Compound; Space group; Case; Method; Remark; Result
a-Hf-Si-O-N (cation ratio Hf:Si = 53:47, N/(N+O) = 0.5); -; -; ML-r2SCAN+rVV10; a learned potential made the glass; elastic modulus 154 GPa
cubic YNb4SiN2; Pm-3; -; ML-r2SCAN; -; Drude plasma frequency 3.12 eV
R-3m NaLuS2(0001) on R-3m Sr3P2O8(01-12); -; -; ML-r2SCAN+rVV10 with HSE06 band edges; -; valence band offset (NaLuS2 relative to Sr3P2O8) 2.96 eV
tetragonal FePbW2O8; I-4; -; ML-r2SCAN; -; estimated band-gap energy 0.73 eV
Ta6FeIrRu4; Pm-3n; (310) surface; ML-LDA; -; work function Φ 4.45 eV
amorphous Ti-Ba-O (cation ratio Ti:Ba = 86:14); -; -; ML-r2SCAN+rVV10; a learned potential made the glass; E_form -3.35 eV atom⁻¹
amorphous Si36Al3.6O26.6N33.8; -; -; ML-r2SCAN+rVV10; a learned potential made the glass; density 2.83 g cm⁻³
tetragonal Y2ZnSiS4; I-42m; -; ML-HSE06+D3; -; ε∞ 8.8
Al3Ru on amorphous HfO2; -; -; ML-r2SCAN; "a learned potential made the glass; this method failed a lab check"; effective work function of the metal on the dielectric 3.47 eV
rhombohedral Sr4SnO6; R-3c; Sn vacancy (V_Sn); ML-r2SCAN with HSE06 band edges; further charges may be stable; charge-state transition level (0/+) referenced to the VBM 1.26 eV
amorphous Si-Sc-O (cation ratio Si:Sc = 93:7); -; -; an ML model of a learned potential; -; density 2.24 g cm⁻³
rhombohedral Rb3SbSe3S; R3c; -; ML-HSE06; -; estimated band-gap energy 2.73 eV
cubic TmPtSb; F-43m; substitutional Ge on the Sb site (Ge_Sb), under the most favorable growth conditions for the defect; ML-r2SCAN with HSE06 band edges; further charges may be stable; defect formation enthalpy with the Fermi energy at midgap -0.04 eV
orthorhombic Tl2UO6; Pba2; -; ML-r2SCAN+rVV10; without LO-TO splitting; ω_max(Γ) 732 cm^-1
Pb2MgO3; Pnma; (110) surface, from the bulk band edges; ML-HSE06; -; IP 5.26 eV
monoclinic NiV3O8; C2; -; ML-r2SCAN+U and HSE06; -; static εr 7.6